Learned estimates of DFT results:

Crystal  Space group  System  Method  Remark  Result
Zr15GeTe32  P1  neutral missing tellurium atom (VTe), Te-rich chemical potentials  ML-r2SCAN meta-GGA  -  defect formation enthalpy ΔHf 1.48 eV
face-centered cubic Pt(100)/tetragonal Pd4S(001)  -  -  ML-r2SCAN+rVV10  this method failed a lab check  ideal work of separation 3.88 J/m²
Ge3Pt3Pb2O12  P21  neutral missing lead atom (VPb), Pb-rich chemical potentials  ML-r2SCAN meta-GGA  -  defect formation enthalpy ΔHf 3.36 eV
TaYS  P21/m  (001) surface  ML-r2SCAN+D4  -  γ_surf 1.03 J/m²
intermetallic Ba2GaBi5  I4mm  (001) slab  ML-r2SCAN+rVV10  -  E_vac − EF 3.81 eV
amorphous P36S39Se25  -  -  ML-r2SCAN meta-GGA  a learned potential made the glass  εs 7.8
orthorhombic LaYO3(100)/tetragonal SnO2(101)  -  -  ML-r2SCAN+rVV10  this method failed a lab check  ideal work of separation 2.35 J/m²
intermetallic LaSc2Ir6  P-3m1  (0001) slab  ML-r2SCAN meta-GGA  -  E_vac − EF 2.71 eV